Surrogate-model predictions

crystal; symmetry; case; functional; result
zinc-blende GaAs; F-43m; nearest-neighbour configuration of one Ag atom in place of a host Ga atom and one F atom in an interstitial position; ML-predicted HSE06; pair binding energy for a Fermi level at the valence band's top 0.31 eV
fluorite CaF2; -; Ti_Ca-Y_Ca complex; surrogate HSE06; pair binding energy for a Fermi level at the conduction band's bottom 0.18 eV
alpha-Al2O3; R-3c; iron in place of one aluminum atom paired with hafnium substituting for aluminum; ML-predicted HSE06; binding energy in the neutral charge state 3.53 eV
polar orthorhombic HfO2; -; substitutional Be on the Hf site and Ca substituting for Hf on neighbouring sites; surrogate HSE06; binding energy (positive if they attract) (Fermi level at mid-gap) -0.31 eV
β-Si3N4; -; first-neighbour pair formed by a single K atom replacing Si and P on the N sublattice; ML-estimated HSE06; binding energy (positive if they attract) (Fermi level at mid-gap) 1.47 eV
zinc-blende ZnTe; -; niobium replacing a zinc atom next to a manganese atom at an interstitial site; estimated HSE06; energy released by the reaction Nb_Zn(0) + Mn_i(+1) → Nb_Zn–Mn_i(+1) 0.53 eV
C-type Y2O3; -; Si on Y's site next to W on Y's site; ML-HSE06; binding energy (attraction positive) for Si_Y(-1) + W_Y(0) → Si_Y–W_Y(-1) 1.08 eV
wurtzite AlN; -; complex of Ba on the Al sublattice and one Mn atom in place of a host Al atom at nearest-neighbour separation; surrogate HSE06; binding energy, neutral complex from neutral partners 1.03 eV
hexagonal La2O3; P-3m1; Ti_La-Cu_i pair; surrogate HSE06; binding energy evaluated at the conduction band's bottom 0.59 eV
α-quartz SiO2; P3221; C on O's site next to interstitial Fe; surrogate HSE06; neutral binding energy 2.74 eV
diamond; -; complex of B in place of one C atom and Bi substituting for C; ML-estimated HSE06; binding energy for E_F pinned at the conduction band's bottom -0.85 eV
quartz-type GeO2; -; C at a site normally held by O and the In_Ge substitutional defect on neighbouring sites; surrogate HSE06; binding energy of the -1 complex -0.09 eV